# Output of a DFT surrogate for materials that may not exist

ML-r2SCAN, quasi-harmonic to first order predicts that Y3Zn16Ga4Ir3Au2 (P1, No. 1) has an average linear CTE at 300 K (r2SCAN) of 14.2 ×10⁻⁶ K⁻¹. ML-r²SCAN gives a (100)-oriented surface of Y5Ge4Se (Immm, No. 71) an electron work function of 3.90 eV. an ML model of the study of a defect (r2SCAN, against HSE06's band edges, with one trapped carrier's self-interaction removed) predicts that a lithium-for-zinc substitution in ZnAlAsSe (Pca2_1, No. 29) (remark: further charges may be stable) has a defect formation energy E_f (EF at midgap, most favorable chemical potentials) of 0.18 eV. ML-r²SCAN gives Ta2Te4O13 (P1, No. 1) a shear modulus of elasticity of 35.6 GPa. ML-r²SCAN predicts that an amorphous SiO2/HfO2 gate stack with 50% Gd–50% Yb oxide dipole layer (remark: a learned potential made the glass; this method failed a lab check; the HfO2 is largely crystalline) has a threshold-voltage change (ΔVTH) of -0.374 V. ML-r²SCAN gives a (0001)-oriented surface of HgBeSe2 (R3m, No. 160) an adsorption energy E_ads of H at the r2SCAN level of 0.96 eV. ML-r²SCAN predicts that a neutral missing oxygen atom in Pb8Zr5Sn3O24 (Pm, No. 6) (oxygen chemical potential at its upper limit) has a ΔEf of 3.92 eV. ML-r²SCAN predicts that K5In3Ag2Pd5O15 (P-1) has a mh of 5.6 m₀. ML-r²SCAN gives a (013)-oriented surface of PrPt2Si (Pnma, No. 62) an E_surf of 1.23 J/m². ML-r2SCAN+rVV10 predicts that a neutral missing iodine atom in Ba4AsTe2I (R-3m, No. 166) (iodine chemical potential at its upper limit) has a ΔEf of 3.94 eV. ML-r2SCAN+rVV10 gives a Pb(100) contact to monolayer PdSe2 an unrelaxed work of separation W_sep of 0.48 J/m². ML-r2SCAN+rVV10 predicts that an Al(100) contact to monolayer MoSSe (S side down) has an unrelaxed work of separation W_sep of 0.49 J/m². ML-r²SCAN predicts that a (111)-oriented surface of TiPt4As6 (Cmmm, No. 65) has an E_surf of 0.96 J/m². ML-r²SCAN predicts that an amorphous SiO2/HfO2 gate stack with 75% Ce–25% Tl oxide dipole layer (remark: a learned potential made the glass; this method failed a lab check; the HfO2 is largely crystalline) has a threshold-voltage change (ΔVTH) of -0.573 V. ML-r²SCAN predicts that ordered Sr0.75Ca0.25TiO3 (Pm, No. 6) has a lattice contribution to the thermal conductivity at 300 K (directional average, single isotope per element, r2SCAN + BTE) of 2.96 W/(m·K). ML-r2SCAN+U and HSE06 gives MnScFeWO6 (P1, No. 1) an ε∞ of 4.94.